Properties predicted by machine learning (not simulated directly).

Compound & Space group & System & Theory & Result \\
\hline
TbBr3 & Cmcm & (011) surface & ML-r²SCAN+rVV10 & surface energy σ 0.21 J m⁻² \\
Y6Mg5Ni & P-1 & - & ML-DFT (r2SCAN) & estimated bandgap 0.00 eV \\